{"compound": "β-Al1.5In0.25Ga0.25O3/β-Al0.75In0.25GaO3 on β-Al1.5Ga0.5O3(−201)", "method": "an ML model of a dielectric-dependent hybrid+SOC", "remark": "this method failed a lab check", "VBM of β-Al₁.₅In₀.₂₅Ga₀.₂₅O₃ relative to β-Al₀.₇₅In₀.₂₅GaO₃ [eV]": -0.23}